Estimates, from a fitted model

# ML-estimated static dielectric constant; ML-estimated high-frequency permittivity; ML-estimated band gap [electronvolts]
Ba2NiSi2O7 [P-421m, tetragonal] | 8.6 2.91 4.77
TeMoBiHS8 | 18.9 7.6 1.37
LuSbO4 [P2/c, monoclinic] | 13.1 3.83 4.27
Sr3Ca5NdPO12 | 14.2 3.31 5.60
Cu0.009Ag0.001Bi2S3 | 79 13.3 1.22
NaAlV2O7 | 9.2 3.62 2.94
NiNb2S6 [Pbcn, orthorhombic] | 22.1 17.5 0.53
Sr2MgWS6 | 16.4 6.3 1.70
Dy4Ti(SO)4 [C2/m] | 27.4 6.2 0.92
Al0.96In0.04N | 9.4 4.25 5.54
Ta0.8AgNb0.2O3 | 319 5.7 2.99
DyVRuO6 | 15.2 5.5 1.15
Ba3TbTa3O12 | 29.4 4.16 4.24
Sr5ZnCo2Sn2O13 | 14.5 4.15 2.31
Ba10.5Sr0.5Nb4O24 | 24.9 4.00 3.65
Ag2AlGaSe4 | 8.9 6.3 2.20